Estimates from a network trained on simulations for real and hypothetical materials (not simulated directly)

At the ML-r2SCAN level, Sr2Hf2Mg [I4/mmm] shows a Poisson's ratio of 0.23.